Machine-learning estimates, not calculations

Within ML-r2SCAN+rVV10, a film of NiSi2 (110) on YIr2 (111) is found to have a work of separation per unit area of 3.44 J/m2.
a film of Y2C3 (100) on Hf3Te2 (001) was studied in ML-r2SCAN+rVV10, where its work of separation per unit area equals 1.03 J/m2.
Within ML-r2SCAN+rVV10, a film of Ba2Nb5O9 (001) on SrCl2 (110) (remark: this method failed a lab check: work of separation) is found to have a work of separation per unit area of 0.7 J/m2.
Within ML-r2SCAN+rVV10, a film of cubic ZrO2 (111) on InSiTe3 (0001) is found to have a work of separation per unit area of 0.31 J/m2.
Within ML-r2SCAN+rVV10, I4/mmm WSi2(001) on P6/mmm HfB2(10-11) is found to have a work of separation per unit area of 3.44 J/m2.
Within ML-r2SCAN+rVV10, a film of TiIr3 (111) on TlBiTe2 (0001) (remark: this method failed a lab check: work of separation) is found to have a work of separation per unit area of 0.88 J/m2.
a film of V3Sb (110) on Co2FeAl (110) was studied in ML-r2SCAN+rVV10, where its work of separation per unit area equals 4.93 J/m2.
a film of NbAu2 (10-11) on Mo2B (211) was studied in ML-r2SCAN+rVV10, where its work of separation per unit area equals 4.13 J/m2.
a film of ZrMo2 (110) on Ti6Ge5 (010) was studied in ML-r2SCAN+rVV10, where its work of separation per unit area equals 4.65 J/m2.
Within ML-r2SCAN+rVV10, a film of MgSb2O6 (100) on LuN (100) is found to have a work of separation per unit area of 1.71 J/m2.
Within ML-r2SCAN+rVV10, a film of Sr2Ru3O10 (100) on cubic PbTiO3 (110) (remark: this method failed a lab check: work of separation) is found to have a work of separation per unit area of 1.08 J/m2.
Within ML-r2SCAN+rVV10, I4/mcm Ta5Ge3(110) on Cmcm Pd3S(110) is found to have a work of separation per unit area of 4.32 J/m2.
a film of Cu (111) on SnSb2Te4 (0001) was studied in ML-r2SCAN+rVV10 (remark: this method failed a lab check: work of separation), where its work of separation per unit area equals 1.18 J/m2.
a film of Au (111) on Ga (001) was studied in ML-r2SCAN+rVV10, where its work of separation per unit area equals 1.74 J/m2.
Within ML-r2SCAN+rVV10, a film of VIr3 (111) on NbPd3 (112) is found to have a work of separation per unit area of 5.22 J/m2.
Within ML-r2SCAN+rVV10, a film of Ta4N5 (001) on HfRu (100) is found to have a work of separation per unit area of 4.08 J/m2.